Surrogate-model predictions

compound	theory	remark	work of separation [J/m²]
Fm-3m Ag(110) on Cmcm ZrSi2(001)	estimated r2SCAN+rVV10	-	2
NiAl(110) on Mo2C(110) (ζ-Fe2N structure)	estimated r2SCAN+rVV10	this method has passed no lab check, and failed one on pairs that react	3.4
Cmc2₁ WP₂(111) deposited on I4/mmm VNi₃(112)	estimated r2SCAN+rVV10	-	3.8
Pnnm PtGe₂(110) deposited on F-43m HfPdSn(100)	estimated r2SCAN+rVV10	this method failed a lab check: work of separation	2.1
P4/mbm Hf3Si2(100) on P63/mmc Os(10-11)	estimated r2SCAN+rVV10	-	5.2
R-3m KTbS₂(10-11) deposited on C2/m As₂Te₃(001)	estimated r2SCAN+rVV10	-	0.4
P6₃/mmc Ti₂AlC(0001) deposited on Fm-3m HfB₁₂(110)	estimated r2SCAN+rVV10	-	5.6
P4/mmm NbRu(101) on P63/mmc Er(0001)	estimated r2SCAN+rVV10	-	3.6
Pm-3m FeCo(110) deposited on Pbcm CaNb₂O₄(010)	estimated r2SCAN+rVV10	this method failed a lab check: work of separation	1.3
P4₂/mnm MgF₂(110) deposited on R-3m UO₂F₂(0001)	estimated r2SCAN+rVV10	-	0.3
Pm-3m YMg(100) deposited on Pnma LaCrO₃(100)	estimated r2SCAN+rVV10	this method failed a lab check: work of separation	3.1
Sr(001) on PtCoO2(11−20) (delafossite structure)	estimated r2SCAN+rVV10	this method has passed no lab check, and failed one on pairs that react	2.6